Estimated by a model fitted to DFT

Within ML-r²SCAN+rVV10, hexagonal Na3Sb(0001) covered by cubic Cu3Au(111) (remark: this method failed a lab check: work of separation) is found to have a separation work of 0.9 J/m².
cubic RbF(100) covered by tetragonal BiOBr(001) was studied in ML-r²SCAN+rVV10, where its separation work equals 0.22 J/m².
hexagonal BeO(11-20) covered by CaCu5-type YCo5(11-21) was studied in ML-r²SCAN+rVV10 (remark: this method failed a lab check: work of separation), where its separation work equals 1.44 J/m².
tetragonal ZnSnAs2(110) covered by face-centered cubic Pt(111) was studied in ML-r²SCAN+rVV10 (remark: this method failed a lab check: work of separation), where its separation work equals 2.41 J/m².
orthorhombic Cr3C2(001) covered by cubic Laves phase MgCu2(100) was studied in ML-r²SCAN+rVV10, where its separation work equals 3.09 J/m².
cubic TbNiSb(110) covered by tetragonal Sn(101) was studied in ML-r²SCAN+rVV10 (remark: this method failed a lab check: work of separation), where its separation work equals 1.49 J/m².
Within ML-r²SCAN+rVV10, Pd(111) on LiF(110) (rock salt structure) (remark: this method failed a lab check: a work of adhesion's change between two substrates) is found to have an ideal work of separation (W_sep) of 0.66 J/m².
Within ML-r²SCAN+rVV10, tetragonal MnIr(110) covered by hexagonal NiSb(10-10) is found to have a separation work of 2.57 J/m².
Within ML-r²SCAN+rVV10, cubic NaBr(110) covered by hexagonal Ru(0001) (remark: this method failed a lab check: work of separation) is found to have a separation work of 0.74 J/m².
orthorhombic Nb2B3(010) covered by tetragonal TaRu(111) was studied in ML-r²SCAN+rVV10, where its separation work equals 4.36 J/m².
Within ML-r²SCAN+rVV10, orthorhombic MoGe2(001) covered by orthorhombic Nb2B3(010) is found to have a separation work of 4.19 J/m².
Within ML-r²SCAN+rVV10, Pd(111) in contact with Mo2N(101) (remark: this method has passed no lab check, and failed one on pairs that react) is found to have an ideal work of separation (W_sep) of 3.69 J/m².
Within ML-r²SCAN+rVV10, rhombohedral RbErS2(0001) covered by 3C-Ag(100) (remark: this method failed a lab check: work of separation) is found to have a separation work of 0.29 J/m².
Within ML-r²SCAN+rVV10, P63/mmc Mg(10-10) on P-6m2 ZrTe(11-20) is found to have a separation work of 1.17 J/m².
Within ML-r²SCAN+rVV10, cubic NaBr(110) covered by ζ-Fe2N-type V2C(110) (remark: this method failed a lab check: work of separation) is found to have a separation work of 0.85 J/m².
Pnma Ir3Si4(100) on Fd-3m C(100) was studied in ML-r²SCAN+rVV10 (remark: this method failed a lab check: work of separation), where its separation work equals 4.6 J/m².
CuAu(101) in contact with Ta2C(0001) was studied in ML-r²SCAN+rVV10 (remark: this method has passed no lab check, and failed one on pairs that react), where its ideal work of separation (W_sep) equals 4.09 J/m².
Within ML-r²SCAN+rVV10, tetragonal Cu2ZnGeS4(001) covered by orthorhombic Bi2SiO5(100) is found to have a separation work of 0.63 J/m².
Within ML-r²SCAN+rVV10, Au(111) on TiC(110) (rock salt structure) (remark: this method has passed no lab check, and failed one on pairs that react) is found to have an ideal work of separation (W_sep) of 2.88 J/m².
Within ML-r²SCAN+rVV10, orthorhombic Rh2S3(010) covered by fcc Cu(110) (remark: this method failed a lab check: work of separation) is found to have a separation work of 2.43 J/m².
hexagonal NbN(10-10) covered by tetragonal Zr3Te(110) was studied in ML-r²SCAN+rVV10, where its separation work equals 3.78 J/m².
Fm-3m PaN(111) on P63/mmc InGaO3(0001) was studied in ML-r²SCAN+rVV10 (remark: this method failed a lab check: work of separation), where its separation work equals 4.54 J/m².
Within ML-r²SCAN+rVV10, hexagonal Zr(0001) covered by face-centered cubic Rh(100) is found to have a separation work of 6.25 J/m².
Within ML-r²SCAN+rVV10, low-pressure Mg3BN3(10-12) covered by hexagonal CdSe(10-10) is found to have a separation work of 0.94 J/m².
cubic Fe4N(100) covered by body-centered cubic Na(100) was studied in ML-r²SCAN+rVV10, where its separation work equals 1.06 J/m².
Within ML-r²SCAN+rVV10, rhombohedral RbSmS2(0001) covered by orthorhombic Sr2PdO3(001) is found to have a separation work of 0.28 J/m².
P4132 Mo3Al2C(100) on Fm-3m YSb(100) was studied in ML-r²SCAN+rVV10, where its separation work equals 2.12 J/m².
M-LiTa3O8(110) covered by cubic Cs2PbCl6(110) was studied in ML-r²SCAN+rVV10, where its separation work equals 0.28 J/m².
orthorhombic Ru4Si3(010) covered by hexagonal WN(0001) was studied in ML-r²SCAN+rVV10, where its separation work equals 5.38 J/m².
Within ML-r²SCAN+rVV10, body-centered cubic Li(111) covered by tetragonal Cr5B3(101) is found to have a separation work of 2.68 J/m².
Within ML-r²SCAN+rVV10, rhombohedral Ba3As2O8(0001) covered by face-centered cubic Au(110) (remark: this method failed a lab check: work of separation) is found to have a separation work of 0.52 J/m².
orthorhombic RuSb2(101) covered by cubic Ni3Ge(100) was studied in ML-r²SCAN+rVV10 (remark: this method failed a lab check: work of separation), where its separation work equals 3.36 J/m².